Estimates for ideal, clean interfaces

ML-predicted r2SCAN+rVV10 predicts that TmOI (001) [P4/nmm] with a NaLuS$_{2}$ (0001) [R$\bar{3}$m] overlayer has an ideal work of separation (W$_{sep}$) of 0.32 J m⁻².
ML-predicted r2SCAN+rVV10 gives Fe$_{3}$Al (110) [Fm$\bar{3}$m] with a NbSi$_{2}$ (10$\bar{1}$0) [P6$_{2}$22] overlayer an ideal work of separation (W$_{sep}$) of 3.56 J m⁻².